Estimates, from a fitted model

Columns: ML-estimated photoelectric work function [eV]; ML-estimated enthalpy of formation [eV per atom]; ML-estimated bulk modulus [GPa]; ML-estimated thermal conductivity [W/(m K)]
Sm0.1Pr0.9B5.87 (space group No. 221) is 3.02 -0.49 168 61
KCdSn3N3O3 (space group P21/c) is 4.39 -0.85 99 4.95
FeSc2Y is 2.97 -0.14 60 4.55
La1.9Sr1.1Mn2O7 is 3.75 -3.01 134 4.34
MoF2 is 5.08 -2.21 57 3.89
SrGaS3 is 4.82 -1.53 44.5 1.45
La0.53Ca0.47B6 is 2.77 -0.46 175 41.9
La0.53Sr0.47B6 is 2.63 -0.47 171 42.0